According to ML-r2SCAN meta-GGA, TaPd6Au5 (Pmmm) has an inverse volume compressibility of 179 GPa.
At the ML-r2SCAN meta-GGA level, MnCoNi6 (Fm-3m, cubic) shows an inverse volume compressibility of 203 GPa.